C on P's site in CdZnSi2P4 (I-4) was studied in an ML model of the study of a defect (r2SCAN, against HSE06's band edges) (remark: further charges may be stable), where its defect formation energy at mid-gap under the most favorable growth conditions equals 1.8 eV.
Cr on Nb's site in Rb2TaNbO6 (R3) (in the growth that favours it most) was studied in ML-r2SCAN with HSE06 band edges (remark: further charges may be stable), where its E_form (EF at midgap) equals 0.3 eV.
Within ML-r2SCAN with HSE06 band edges, interstitial O in Lu3ScO6 (Ia-3) (in the growth that favours it most) (remark: further charges may be stable) is found to have an E_form (EF at midgap) of 0.5 eV.
Sb vacancy in NdMnSbO (P4/nmm) was studied in an ML model of the study of a defect (r2SCAN, against HSE06's band edges, with one trapped carrier's self-interaction removed) (remark: further charges may be stable), where its defect formation energy at mid-gap under the most favorable growth conditions equals 1.7 eV.